Estimates, from a fitted model

For each compound: ML-estimated work function φ [electron-volts]; ML-estimated bulk modulus [GPa]
Tm1.6Ca3.4Ge4 | 2.72 61
PrB5.283Ga0.587 | 3.09 160
Cs5Se3 | 2.69 15
CeAl6 | 3.72 80
La0.45Sr0.55B6 | 2.62 170
La0.71Sr0.29B6 (Pm-3m) | 2.50 170
RbY2CuSe4 | 3.84 49
MnNiAs | 4.26 100